Approximate values from a learned model for real and hypothetical materials (not first-principles results):

ML-r²SCAN with HSE06 band edges run on tetragonal ZnGa2SiAs4 (I-42m, tetragonal), aluminum-for-zinc substitution (remark: further charges may be stable) finished: transition level above valence band (+1/0) = 1.69 eV
ML-r²SCAN with HSE06 band edges run on rhombohedral Al2O3 (alumina) (R-3c, rhombohedral), interstitial calcium (remark: further charges may be stable) finished: transition level above valence band (+1/0) = 6.62 eV
ML-r²SCAN with HSE06 band edges run on trigonal Ca3Al3NbGe2O14 (P321, trigonal), interstitial lithium (remark: further charges may be stable) finished: transition level above valence band (+1/0) = 4.54 eV
ML-r²SCAN with HSE06 band edges run on Ag2ZnSiSe4 (I-4), P on Si's site (remark: further charges may be stable) finished: transition level above valence band (+1/0) = 1.52 eV